Surrogate-model predictions for known or invented materials (not calculations).

With ML-r2SCAN, we obtain for IrCu3 in Pmmn a shear modulus G of 64 GPa.